These calculated values have been blurred a little, so none is exact

hexagonal GaN, P on N's site next to a vacancy of Ga by approximate HSE06 (remark: P_N–v_Ga can rearrange into a lower defect) => transition level above valence band (-2/-3) 2.41 eV
TiO2, Sr(Ti) diffusing via V(Ti), q = -6, anatase by approximate r2SCAN (remark: The guest and the vacancy have formal charges of one sign, so they may repel, and be kept together only by the definition) => migration enthalpy (along [1 0 0]) 1.96 eV